Estimated by a model fitted to DFT

bixbyite Y2O3, Si_i migration, doubly positive by ML-r²SCAN -> migration barrier 1.72 eV
tetragonal SrTiO3, O-vacancy-assisted migration of O-site P, singly positive by estimated r²SCAN -> migration barrier 1.77 eV
Ge, S–N defect pair (S_Ge–N_i) by ML-predicted HSE06 -> complex binding energy (n-type limit, EF = Ec, positive if bound) 1.22 eV
beta-Ga2O3 [#12], Ca–Sb defect pair (CaGa–SbGa) by ML-estimated HSE06 -> complex binding energy (Ca_Ga′ + Sb_Ga^{••} ⇌ (Ca_Ga–Sb_Ga)^{•}, positive if bound) 0.91 eV
wurtzite BeO [P63mc], B on Be's site next to interstitial C by surrogate HSE06 -> complex binding energy (p-type limit, EF = Ev, positive if bound) -2.1 eV
4H-SiC [#186], As–Te defect pair (AsSi–TeC) by ML-HSE06 -> complex binding energy (p-type limit, EF = Ev, positive if bound) -1.26 eV
cubic diamond (C), substitutional P impurity neighboring interstitial vanadium by estimated HSE06 -> complex binding energy (neutral pair from neutral constituents, positive if bound) 2.96 eV
Si, Cr–O defect pair (Cr_i–O_i) by surrogate HSE06 -> complex binding energy (Cr_i^{×} + O_i^{×} ⇌ (Cr_i–O_i)^{×}, positive if bound) 0.55 eV
ZnTe, W_i migration, doubly positive by ML-HSE06 -> migration barrier 1.16 eV
ordered Hf0.5Zr0.5O2 [#7], Cd–vacancy defect pair (CdHf–VZr), ordered arrangement of the alloy atoms by estimated HSE06 -> complex binding energy (neutral pair from neutral constituents, positive if bound) 1.25 eV
orthorhombic Si2N2O, interstitial vanadium diffusion, singly positive by estimated r²SCAN -> migration barrier 0.5 eV
wurtzite GaN [P63mc], S on N's site next to Y on Ga's site by ML-predicted HSE06 -> complex binding energy (S_N^{•} + Y_Ga^{×} ⇌ (S_N–Y_Ga)^{•}, positive if bound) -0.15 eV